Values estimated by a neural network for possibly hypothetical materials (not calculations)

Within ML-r2SCAN+rVV10, a RbCeAlS4(0 1 0) slab (P2_1/m) (from the bulk band edges) is found to have an E_vac − E_VBM of 5.65 eV.
Within ML-r2SCAN, an InF3(2 1 1) slab (Pnma) (from the bulk band edges) is found to have an E_vac − E_VBM of 10.94 eV.
a MgSiN2(0 1 0) slab (Pna2_1) (from the bulk band edges) was studied in ML-r2SCAN, where its E_vac − E_VBM equals 5.78 eV.
Within ML-HSE06, the (100) surface of AlB3C3N2 (Aem2) (from the bulk band edges) is found to have an E_vac − E_VBM of 4.91 eV.
an AgGe5O3NH4S(1 0 0) slab (C2) (from the bulk band edges) was studied in ML-r2SCAN+rVV10, where its E_vac − E_VBM equals 4.94 eV.
Within ML-HSE06, a CsNa2TaP8(1 0 0) slab (P4/nnc) (from the bulk band edges) is found to have an E_vac − E_VBM of 4.58 eV.
Within ML-HSE06, the (110) surface of ZrPtPb (F-43m) (from the bulk band edges) is found to have an E_vac − E_VBM of 4.42 eV.
The (211) surface of InS (I4/mmm) (from the bulk band edges) was studied in ML-r2SCAN, where its E_vac − E_VBM equals 4.87 eV.
a PbHfF6(1 0 0) slab (Fm-3m) (from the bulk band edges) was studied in ML-HSE06, where its E_vac − E_VBM equals 9.33 eV.
a CuMoO4(1 0 0) slab (P4_2/m) (from the bulk band edges) was studied in ML-HSE06, where its E_vac − E_VBM equals 8.87 eV.
a CaMg2AsP(0001) slab (P3m1) (from the bulk band edges) was studied in ML-r2SCAN+rVV10, where its E_vac − E_VBM equals 3.75 eV.
a CrTa3S6(20-21) slab (P6_322) (from the bulk band edges) was studied in ML-r2SCAN+rVV10, where its E_vac − E_VBM equals 4.76 eV.